ML estimates for known or invented materials (not simulated directly).

At the ML-HSE06 with spin–orbit coupling level, In0.5625Ga0.4375As0.875P0.125/Al0.1875Ga0.8125As0.5625Sb0.4375 on InP(001) (remark: this method failed a lab check) shows a CBO (Al<sub>0.1875</sub>Ga<sub>0.8125</sub>As<sub>0.5625</sub>Sb<sub>0.4375</sub> relative to In<sub>0.5625</sub>Ga<sub>0.4375</sub>As<sub>0.875</sub>P<sub>0.125</sub>) of 0.54 eV.

At the ML-r²SCAN+rVV10 level, bilayer Hg<sub>3</sub>AsSe<sub>4</sub>I (remark: this method failed a lab check) shows an ideal work of separation of 0.314 J/m2.

According to ML-r²SCAN with HSE06's shift, non-crystalline Ge<sub>12</sub>As<sub>29</sub>Sb<sub>20</sub>Te<sub>39</sub> (remark: a learned potential made the glass; this method failed a lab check) has a predicted Tauc gap of 0.57 eV.

At the ML model of the study of adsorption in HSE06+D4 (starting from r²SCAN+rVV10's structures) level, the (1 0 -1) surface of Rh<sub>3</sub>Fe<sub>3</sub>Si<sub>2</sub> [P-1] shows a CO adsorption energy (HSE06+D4) of -1.90 eV.

At the ML-r²SCAN+rVV10 level, the (1 0 0) surface of PdSi<sub>2</sub>Se<sub>6</sub> [C2/m] shows an electron work function of 5.64 eV.

According to ML-r²SCAN+rVV10, amorphous Sb44W15Te41 (remark: a learned potential made the glass) has a ΔE<sub>form</sub> of 0.04 eV per atom.

According to ML-r²SCAN+rVV10, a film of Rh (001) on orthorhombic perovskite-type LaInO<sub>3</sub> (001) (remark: this method failed a lab check) has a work of separation W<sub>sep</sub> of 2.17 J/m2.

At the ML-GW (G0W0@r²SCAN) level, Ga<sub>4</sub>Ca<sub>3</sub>Cs<sub>12</sub>H<sub>12</sub>S<sub>9</sub> [C2] shows a predicted energy band gap of 5.05 eV.

At the ML-HSE06 level, the (10-10) surface of KScMnC<sub>6</sub>N<sub>6</sub> [P-31c] (from the bulk band edges) shows a VBM depth below vacuum of 6.27 eV.

At the ML-r²SCAN with HSE06 band edges level, Fe on Zn's site in Ca2ZnO3 [Cmc21] (remark: further charges may be stable) shows an E(1+/0) - E<sub>VBM</sub> of 3.12 eV.

According to ML-RPBE, the (10-11) surface of W<sub>2</sub>InScO<sub>8</sub> [P-3m1] has an E<sub>ads</sub>(Cl) from RPBE of 0.46 eV.

According to ML-r²SCAN+rVV10 with HSE06 band edges, C2/m NbTe2(20-1) on P-43m Cu3TaS4(110) (remark: this method failed a lab check) has an electron barrier height of 2.16 eV.

According to ML-DD-RSH-CAM, a Ca antisite on the Zn site (CaZn) in ZnCa<sub>2</sub>N<sub>2</sub> [I4/mmm] (remark: further charges may be stable) has an acceptor ionization energy (0/1-) of 1.91 eV.

According to ML-r²SCAN, the (21-31) surface of phenakite-type MoLi<sub>2</sub>O<sub>4</sub> has a VBM depth below vacuum of 7.25 eV.

At the ML-HSE06 with spin–orbit coupling level, the In<sub>0.75</sub>Al<sub>0.1875</sub>Ga<sub>0.0625</sub>As–In<sub>0.0625</sub>Al<sub>0.4375</sub>Ga<sub>0.5</sub>As<sub>0.25</sub>Sb<sub>0.75</sub> heterointerface, pseudomorphic on GaSb(001) (remark: this method failed a lab check) shows a VBO (In<sub>0.75</sub>Al<sub>0.1875</sub>Ga<sub>0.0625</sub>As relative to In<sub>0.0625</sub>Al<sub>0.4375</sub>Ga<sub>0.5</sub>As<sub>0.25</sub>Sb<sub>0.75</sub>) of -0.35 eV.

According to ML-GW (G0W0@r²SCAN), TaSnGaO<sub>6</sub> [P312] has a predicted energy band gap of 4.79 eV.